Estimates for ideal, clean interfaces

trigonal MgI₂(0001) with a monoclinic LuNbO₄(010) overlayer / ML-predicted r2SCAN+rVV10 / ideal work of separation 0.25 J/m^2